Estimates from a network trained on simulations

- amorphous SiO₂/HfO₂ with a mixed-oxide dipole layer (75% Ge, 25% Pb): ML-r2SCAN (remark: a learned potential made the glass; this method failed a lab check; the HfO2 is largely crystalline) threshold shift -0.412 V
- cubic PdP₂ in No. 205: ML-r2SCAN mean linear thermal expansion at 300 K 6.4 ppm/K
- orthorhombic Cd₅LiP₃S in No. 73: ML-HSE06 estimated band gap 1.09 eV
- zinc telluride/Zn₀.₁₂₅Cd₀.₅₆₂₅Mg₀.₃₁₂₅Se interface, strained to GaSb (110): ML-HSE06 + spin-orbit coupling (remark: this method failed a lab check) electron barrier from the first layer into the second -1.08 eV